## ScGaSb2 (I-42d), (110) surface
ML-r2SCAN results
ionization potential: 4.88 eV

## orthorhombic Li2PdO2(001) deposited on chalcopyrite-type CuPN2(101)
ML-r2SCAN+rVV10 with HSE06 band edges results
valence offset (film less substrate): -0.42 eV

## junction between Si1−xGex (x = 0.90625) and Si1−xSnx (x = 0.09375) on Ge(110)
ML-HSE06 + spin-orbit coupling results
remark: this method failed a lab check
hole barrier from the first layer into the second: 0.38 eV

## glassy Ta2O5-SiO2-TeO2 (34.2 mol% Ta2O5 and 26.8 mol% TeO2, balance SiO2)
ML-r2SCAN with HSE06's shift results
remark: a learned potential made the glass; this method failed a lab check
predicted Tauc gap: 4.46 eV

## MgLa2Ca2Si3O12 (P1)
ML-r2SCAN results
mean electron effective mass: 1.83 electron masses

## In2Ir2La (I4/mmm)
ML-r2SCAN results
shear modulus: 29.0 GPa

## Li9Ca4Nb3Sb2S13 (P-1)
ML-r2SCAN and r2SCAN+rVV10 results
electronic permittivity: 7.32

## Fr3PS4 (Pnma), at 300 K
ML-r2SCAN+rVV10 results
isotopically pure lattice thermal conductivity: 0.33 W/(m K)

## PdBi2 on c-BN(001)
ML-r2SCAN with HSE06 band edges results
remark: this method failed a lab check
electron barrier: 2.94 eV

## wurtz-stannite CdCu2SiSe4, In-for-Cd substitution
ML-HSE06 results
remark: further charges may be stable
transition level above valence band (0/-1): 1.46 eV

## SnCaLi2H8 (I-4)
ML-r2SCAN results
mean electron effective mass: 0.53 electron masses

## InAlTe (P21/m)
ML-HSE06 results
predicted band gap: 0.00 eV

## Sc4SBr6 (Pbam), (010) face
ML-r2SCAN+rVV10 results
surface energy: 0.19 J/m²

## Mg2Nb2C (P-3m1)
ML-r2SCAN results
predicted band gap: 0.00 eV

## Hf0.7La0.3O1.59N0.18 on an InGaAs2 substrate
ML-r2SCAN with hybrid band edges results
remark: a learned potential made the glass; this method failed a lab check
electron barrier: 2.67 eV

## YAuF6 (Pna21)
ML-r2SCAN results
remark: without LO-TO splitting
highest zone-center phonon frequency: 617 cm⁻¹

## In0.625Ga0.375As/Hg0.375Zn0.1875Cd0.3125Mg0.125Se on InP(001)
ML-HSE06 + spin-orbit coupling results
remark: this method failed a lab check
hole barrier from the first layer into the second: 0.56 eV

## WTl2O6 (P321), neutral Tl vacancy, Tl-rich
ML-r2SCAN+rVV10 results
formation energy: 5.36 eV

## Ti6Nb3WC7 (Pm-3m)
ML-r2SCAN results
plasma frequency: 3.54 eV

## Sc2O3(110) with a Ce(001) overlayer
ML-r2SCAN+rVV10 with HSE06 band edges results
electron barrier: 1.16 eV

## AlInAs2S8 (C2)
ML-HSE06 results
predicted band gap: 2.93 eV

## Ga8Rh (C2/m), Rh vacancy diffusion, path: the easiest
ML-r2SCAN on a learned potential's paths results
migration barrier: 1.95 eV

## NiCd2Cs4Fr4H14 (C2/m)
ML-r2SCAN results
mean electron effective mass: 0.83 electron masses

## Mn14Zr4SiGe14 (P4/mmm)
ML-r2SCAN results
bulk modulus: 107 GPa

## GeS homobilayer
ML-r2SCAN+rVV10 results
remark: this method failed a lab check
work of separation: 0.461 J/m²

## B1 LiF(100) deposited on B1 MgO(100)
ML-r2SCAN+rVV10 with HSE06 band edges results
valence offset (film less substrate): -3.50 eV

## Cu2ZnSiTeS3 (Cm), F on S's site, in the growth that favours it most
ML-r2SCAN with HSE06 band edges results
remark: further charges may be stable
formation energy with Fermi level in mid gap: 1.65 eV

## CuLa2Te (Cmcm)
ML-r2SCAN+rVV10 results
predicted band gap: 0.00 eV

## Ga3Ni2Fe (P4/mmm)
ML-r2SCAN results
plasma frequency: 4.25 eV

## LiScAl4S8 (C2)
ML-HSE06 results
electronic permittivity: 4.86

## SiGe7Ir24 (P1)
ML-r2SCAN results
shear modulus: 115 GPa

## Ag2Lu2Si3 (Amm2)
ML-r2SCAN results
plasma frequency: 3.12 eV